Estimated by a model fitted to DFT

compound & theory & remark & work of separation [J/m²] \\
\hline
film of cubic Ni (100) on hexagonal VB2 (10-11) & ML-predicted r2SCAN+rVV10 & - & 4.3 \\
film of trigonal Ti2O (01-11) on orthorhombic RuB2 (110) & ML-predicted r2SCAN+rVV10 & - & 4.06 \\
film of cubic HfRu (110) on cubic Si (100) & ML-predicted r2SCAN+rVV10 & this method failed a lab check: work of separation & 3.23 \\
Pnma Ir2Si(001) on P42/mnm SnO2(100) & ML-predicted r2SCAN+rVV10 & this method failed a lab check: work of separation & 1.84 \\
P63/mmc Ti3Al(20-21) on Pnnm Pd2B(101) & ML-predicted r2SCAN+rVV10 & - & 4.13 \\
film of cubic Al (111) on orthorhombic LaRh (111) & ML-predicted r2SCAN+rVV10 & - & 2.39 \\
Co (0001) on Ga-terminated Ti2GaC (0001) & ML-predicted r2SCAN+rVV10 & this method has passed no lab check, and failed one on pairs that react & 3.87 \\
film of cubic Pt (100) on cubic LaAlO3 (100) & ML-predicted r2SCAN+rVV10 & this method failed a lab check: work of separation & 1.87 \\
film of cubic TmAu (110) on tetragonal Ta2Si (112) & ML-predicted r2SCAN+rVV10 & - & 3.07 \\
film of hexagonal YbSi2 (11-20) on orthorhombic Zr2Se (010) & ML-predicted r2SCAN+rVV10 & - & 2.25 \\
Cmcm NiB(010) on Pca21 ZrO2(110) & ML-predicted r2SCAN+rVV10 & this method failed a lab check: work of separation & 1.17 \\
film of cubic LaH2 (111) on cubic TbHg (110) & ML-predicted r2SCAN+rVV10 & - & 1.64 \\
film of cubic LaSb (100) on orthorhombic BaCl2 (100) & ML-predicted r2SCAN+rVV10 & this method failed a lab check: work of separation & 0.7 \\
film of orthorhombic Ir3Si4 (100) on orthorhombic Y4C5 (100) & ML-predicted r2SCAN+rVV10 & - & 2.47 \\
Amm2 BaTiO3(010) on Pbcm CaNb2O4(100) & ML-predicted r2SCAN+rVV10 & - & 1.07 \\
film of cubic BN (100) on tetragonal Cu2ZnGeS4 (001) & ML-predicted r2SCAN+rVV10 & - & 1.5 \\
Rh (111) on CaTiO3 (100) & ML-predicted r2SCAN+rVV10 & this method failed a lab check: a work of adhesion's change between two substrates & 1.16 \\
film of orthorhombic Ti3B4 (001) on cubic PdGa (100) & ML-predicted r2SCAN+rVV10 & - & 3.02 \\
P63/mmc Zr(0001) on C2221 Y3TaO7(110) & ML-predicted r2SCAN+rVV10 & this method failed a lab check: work of separation & 2.32 \\
film of orthorhombic Bi2TeO5 (100) on tetragonal Cu2ZnSnSe4 (001) & ML-predicted r2SCAN+rVV10 & - & 0.55 \\
Pmmn Cu3Ge(100) on Cmcm Pd3Te2(010) & ML-predicted r2SCAN+rVV10 & - & 1.92 \\
film of cubic CoSi2 (111) on hexagonal YB2 (10-11) & ML-predicted r2SCAN+rVV10 & - & 2.61 \\
film of tetragonal HgCdTe2 (001) [zincblende (100)] on rhombohedral Y6WO12 (01-12) & ML-predicted r2SCAN+rVV10 & - & 0.59 \\
film of hexagonal Ti (10-11) on hexagonal Er (0001) & ML-predicted r2SCAN+rVV10 & - & 3.08 \\
P63/mmc Hf2S(0001) on P6/mmm ThIr5(0001) & ML-predicted r2SCAN+rVV10 & - & 6.21 \\
Au (001) on Nb-terminated Nb2AlC (0001) & ML-predicted r2SCAN+rVV10 & this method has passed no lab check, and failed one on pairs that react & 4.38 \\
film of orthorhombic VB (010) on cubic MgPd (110) & ML-predicted r2SCAN+rVV10 & - & 3.02 \\
film of cubic Yb (111) on cubic SrPo (100) & ML-predicted r2SCAN+rVV10 & this method failed a lab check: work of separation & 0.79 \\
Im-3m Fe(100) on Fdd2 Y3Ge5(010) & ML-predicted r2SCAN+rVV10 & - & 3.1 \\
Pnma CaZrO3(001) on Pm-3m KZnF3(110) & ML-predicted r2SCAN+rVV10 & - & 2.15 \\
Cmcm ScSi(111) on P-6m2 GaSe(0001) & ML-predicted r2SCAN+rVV10 & this method failed a lab check: work of separation & 0.47 \\
film of hexagonal YSi2 (11-20) on cubic Fe (110) & ML-predicted r2SCAN+rVV10 & - & 3.21 \\